Estimates for ideal, clean interfaces

Compound	Functional	Remark	Interfacial work of separation [J/m^2]
trigonal CaSb2O6(10-12) grown on tetragonal RbAgO(110)	ML-estimated r2SCAN+rVV10	-	0.81
Fm-3m NdTe(100) on I-4 BPO4(100)	ML-estimated r2SCAN+rVV10	this method failed a lab check: work of separation	0.61
cubic NiSi2(111) grown on orthorhombic Y3TaO7(110)	ML-estimated r2SCAN+rVV10	this method failed a lab check: work of separation	2.42
TiSi2(010) [Cmcm] grown on hexagonal Tm(0001)	ML-estimated r2SCAN+rVV10	-	3.7
cubic HfN(100) grown on tetragonal KAlF4(001)	ML-estimated r2SCAN+rVV10	this method failed a lab check: work of separation	0.23
cubic TbHg(110) grown on orthorhombic CrB4(001)	ML-estimated r2SCAN+rVV10	-	3.04
Fm-3m Th(111) on R-3m KPrS2(10-14)	ML-estimated r2SCAN+rVV10	this method failed a lab check: work of separation	0.9
Cmcm HfTe5(010) on P63/mmc Zn(0001)	ML-estimated r2SCAN+rVV10	-	0.33
tetragonal Ti3Ge(110) grown on cubic Pb(100)	ML-estimated r2SCAN+rVV10	-	1.78
W(110) [Im-3m] grown on rhombohedral Ge4As2Te7(0001)	ML-estimated r2SCAN+rVV10	this method failed a lab check: work of separation	2.03
hexagonal Ti2AlC(0001) grown on hexagonal AlB2(0001)	ML-estimated r2SCAN+rVV10	-	7.16
cubic Na(110) grown on tetragonal Nb5Si3(100)	ML-estimated r2SCAN+rVV10	-	1.27
orthorhombic ZrSi2(010) grown on tetragonal Y2BiO2(101)	ML-estimated r2SCAN+rVV10	-	2.03
hexagonal LiPd(10-10) grown on orthorhombic Ag2GeS3(100)	ML-estimated r2SCAN+rVV10	this method failed a lab check: work of separation	1.42
TiSi2(001) [Cmcm] grown on rhombohedral RbDyO2(10-11)	ML-estimated r2SCAN+rVV10	this method failed a lab check: work of separation	1.26
R-3c Ni3C(11-23) on I4/mcm Ta2Si(101)	ML-estimated r2SCAN+rVV10	-	4.77